Estimated by a model fitted to DFT

When a tetragonal WSi<sub>2</sub>(001)/hexagonal TaS<sub>2</sub>(0001) stack is calculated with ML-r2SCAN+rVV10, the W<sub>sep</sub> is 1.26 J m⁻².
When Fd-3m Ti2C(111) on F-43m CuI(110) is calculated with ML-r2SCAN+rVV10 (remark: this method failed a lab check: work of separation), the W<sub>sep</sub> is 2.25 J m⁻².
When scandium fluoride (110) deposited on lanthanum chromite (001) is calculated with ML-r2SCAN+rVV10, the W<sub>sep</sub> is 2.32 J m⁻².
When an orthorhombic FeAl<sub>6</sub>(001)/hexagonal CdSe(10-10) stack is calculated with ML-r2SCAN+rVV10 (remark: this method failed a lab check: work of separation), the W<sub>sep</sub> is 1.07 J m⁻².
When a rhombohedral Ti<sub>8</sub>C<sub>5</sub>(01-12)/TaN(10-10) [P-6m2] stack is calculated with ML-r2SCAN+rVV10, the W<sub>sep</sub> is 2.37 J m⁻².
We ran ML-r2SCAN+rVV10 on Fm-3m Au(111) on Im-3m Nb(110) and found that its W<sub>sep</sub> is 3.76 J m⁻².
We ran ML-r2SCAN+rVV10 on a hexagonal Mg(10-10)/orthorhombic ZrGe<sub>2</sub>(001) stack and found that its W<sub>sep</sub> is 1.6 J m⁻².
We ran ML-r2SCAN+rVV10 on a cubic NbO(110)/chalcopyrite MgGeP<sub>2</sub>(100) stack (remark: this method failed a lab check: work of separation) and found that its W<sub>sep</sub> is 1.9 J m⁻².
When a trigonal HfTe<sub>2</sub>(0001)/bcc W(110) stack is calculated with ML-r2SCAN+rVV10, the W<sub>sep</sub> is 1.28 J m⁻².
When a tetragonal TaMoN(001)/trigonal CaIr<sub>2</sub>P<sub>2</sub>(10-10) stack is calculated with ML-r2SCAN+rVV10 (remark: this method failed a lab check: work of separation), the W<sub>sep</sub> is 1.5 J m⁻².
When a tetragonal Ir<sub>3</sub>Si(110)/TiO<sub>2</sub>(112) [I4<sub>1</sub>/amd] stack is calculated with ML-r2SCAN+rVV10 (remark: this method failed a lab check: work of separation), the W<sub>sep</sub> is 1.96 J m⁻².
We ran ML-r2SCAN+rVV10 on a hexagonal Ru(10-10)/tetragonal CuAu(101) stack and found that its W<sub>sep</sub> is 3.7 J m⁻².
We ran ML-r2SCAN+rVV10 on a monoclinic Nb<sub>6</sub>C<sub>5</sub>(110)/hexagonal C(0001) stack and found that its W<sub>sep</sub> is 1.02 J m⁻².
When a rhombohedral BiFeO<sub>3</sub>(11-20)/monoclinic Zn<sub>3</sub>Mo<sub>2</sub>O<sub>9</sub>(001) stack is calculated with ML-r2SCAN+rVV10, the W<sub>sep</sub> is 0.96 J m⁻².
We ran ML-r2SCAN+rVV10 on Pm-3m YZn(100) on C2/c Nb2O5(111) (remark: this method failed a lab check: work of separation) and found that its W<sub>sep</sub> is 3.38 J m⁻².
We ran ML-r2SCAN+rVV10 on Fm-3m ZrC(100) on Pm-3m Fe4N(100) and found that its W<sub>sep</sub> is 3.8 J m⁻².
We ran ML-r2SCAN+rVV10 on a hexagonal Ru<sub>7</sub>B<sub>3</sub>(10-10)/orthorhombic CrB(010) stack and found that its W<sub>sep</sub> is 5.41 J m⁻².
When Fm-3m PbF2(110) on F-43m SiC(110) is calculated with ML-r2SCAN+rVV10, the W<sub>sep</sub> is 2.27 J m⁻².
When Im-3m Li(100) on Pnma ZrPtGe(001) is calculated with ML-r2SCAN+rVV10, the W<sub>sep</sub> is 2.39 J m⁻².
We ran ML-r2SCAN+rVV10 on a hexagonal Co(0001)/hexagonal PbI<sub>2</sub>(0001) stack (remark: this method failed a lab check: work of separation) and found that its W<sub>sep</sub> is 0.55 J m⁻².
We ran ML-r2SCAN+rVV10 on a cubic Si(111)/orthorhombic YF<sub>3</sub>(101) stack and found that its W<sub>sep</sub> is 0.87 J m⁻².
We ran ML-r2SCAN+rVV10 on a hexagonal YCu<sub>5</sub>(0001)/hexagonal WC(11-20) stack and found that its W<sub>sep</sub> is 3.85 J m⁻².
We ran ML-r2SCAN+rVV10 on a tetragonal FePt(001)/stannite Cu<sub>2</sub>CdGeTe<sub>4</sub>(001) stack (remark: this method failed a lab check: work of separation) and found that its W<sub>sep</sub> is 2.5 J m⁻².
We ran ML-r2SCAN+rVV10 on P-6m2 MoP(0001) on Fd-3m MgAl2O4(110) (remark: this method failed a lab check: work of separation) and found that its W<sub>sep</sub> is 1.72 J m⁻².
When a cubic RuAl(110)/orthorhombic AlTaO<sub>4</sub>(001) stack is calculated with ML-r2SCAN+rVV10 (remark: this method failed a lab check: work of separation), the W<sub>sep</sub> is 1.34 J m⁻².
When a cubic YB<sub>12</sub>(111)/trigonal La<sub>2</sub>O<sub>2</sub>Se(0001) stack is calculated with ML-r2SCAN+rVV10 (remark: this method failed a lab check: work of separation), the W<sub>sep</sub> is 1.61 J m⁻².
We ran ML-r2SCAN+rVV10 on TiAl(101) bonded to PbO(001) (litharge type) (remark: this method failed a lab check: a work of adhesion's change between two substrates) and found that its W<sub>sep</sub> is 0.59 J m⁻².
We ran ML-r2SCAN+rVV10 on a hexagonal MgB<sub>2</sub>(10-11)/chalcopyrite MgGeP<sub>2</sub>(101) stack (remark: this method failed a lab check: work of separation) and found that its W<sub>sep</sub> is 1.36 J m⁻².
We ran ML-r2SCAN+rVV10 on a rhombohedral KErTe<sub>2</sub>(10-11)/orthorhombic AlInN<sub>2</sub>(110) [wurtzite (10-10)] stack and found that its W<sub>sep</sub> is 0.74 J m⁻².
When CoAl(110) bonded to Mg-terminated KMgF<sub>3</sub>(001) (cubic perovskite type) is calculated with ML-r2SCAN+rVV10 (remark: this method failed a lab check: a work of adhesion's change between two substrates), the W<sub>sep</sub> is 0.5 J m⁻².
When a trigonal Sc<sub>2</sub>C(0001)/InSe(0001) [P6<sub>3</sub>/mmc] stack is calculated with ML-r2SCAN+rVV10 (remark: this method failed a lab check: work of separation), the W<sub>sep</sub> is 1.92 J m⁻².
We ran ML-r2SCAN+rVV10 on a fcc Pt(100)/rhombohedral Ba<sub>2</sub>PCl(01-12) stack (remark: this method failed a lab check: work of separation) and found that its W<sub>sep</sub> is 1.01 J m⁻².